ML-r2SCAN+rVV10 predicts that Cs6Al5Sb3CS16 (Pnma) has a hole effective mass along c of 8.8 m0.
ML-r2SCAN predicts that Hf4GaGe (P4/mcc) has an absorptive part of the interband relative permittivity at 3 eV of 13.6.
ML-r2SCAN shifted to the HSE06 gap predicts that TiSnO3 (P4mm) has an ordinary index n_o at 589 nm (E ⊥ c) of 2.56.
ML-r2SCAN gives Ca2Ni3CdAs4 (P-4m2) a Poisson coefficient of 0.330.
ML-r2SCAN with HSE06 band edges predicts that substitutional fluorine on the selenium site in GeIrSe (P2_1) (in the growth environment that most promotes this defect) (remark: further charges may be stable) has a formation energy E_f of the defect with charge +1 for a Fermi level at the top of the valence band of 1.12 eV.
ML-r2SCAN predicts that PtIr5 (Cm) has a plasma frequency along the direction where it is lowest of 6.75 eV.
ML-r2SCANh gives Ra2CeAg5S6 (C2/m) a cell volume per atom of 24.7 Å^3/atom.
ML-r2SCAN predicts that CaVO4I (C2/m) has an optical refractive index of 1.98.